Output of a DFT surrogate for known or invented materials (not simulated directly)

ML-r²SCAN run on Zr-B-O glass (cation ratio Zr:B = 94:6) (remark: a learned potential made the glass) finished: static dielectric constant = 23.3
ML-r²SCAN run on Sn-Zn-Al-In-O glass (cation ratio Sn:Zn:Al:In = 53:26:15:6) (remark: a learned potential made the glass) finished: static dielectric constant = 13.9
ML-r²SCAN run on amorphous Sn14Sb7Ge5Se74 (remark: a learned potential made the glass) finished: static dielectric constant = 13.7
ML-r²SCAN run on amorphous Si53Al28B19 oxide (remark: a learned potential made the glass) finished: static dielectric constant = 4.49
ML-r²SCAN run on amorphous Sb82Ga18 oxide (remark: a learned potential made the glass) finished: static dielectric constant = 14.1
ML-r²SCAN run on (Te₀.₇₅Hf₀.₂₅)O₂ glass (remark: a learned potential made the glass) finished: static dielectric constant = 18.2
ML-r²SCAN run on Y-P-Si-Ti-O glass (cation ratio Y:P:Si:Ti = 40:27:18:15) (remark: a learned potential made the glass) finished: static dielectric constant = 11.7
ML-r²SCAN run on amorphous Si53C27H10O10 at 2.474 g/cm³ (remark: a learned potential made the glass) finished: static dielectric constant = 11.7
ML-r²SCAN run on Zr-Y-Si-O glass (cation ratio Zr:Y:Si = 75:17:8) (remark: a learned potential made the glass) finished: static dielectric constant = 21.3
ML-r²SCAN run on amorphous Y45Si44B11 oxynitride with 35% N (remark: a learned potential made the glass) finished: static dielectric constant = 12.6
ML-r²SCAN run on Hf₃₁.₃Bi₄.₁Y₁.₉O₄₅.₂N₁₇.₆ glass (remark: a learned potential made the glass) finished: static dielectric constant = 23.6
ML-r²SCAN run on Sn-Si-Zn-O glass (cation ratio Sn:Si:Zn = 59:29:12) (remark: a learned potential made the glass) finished: static dielectric constant = 11.0